Approximate values from a learned model for known or invented materials

| Crystal | Space group | Theory | g(E_F) [per eV per atom] |
|---|---|---|---|
| ordered Zr₇In₀.₅Ga₀.₅ | Pa3̄ | ML-DFT (r2SCAN) | 1.10 |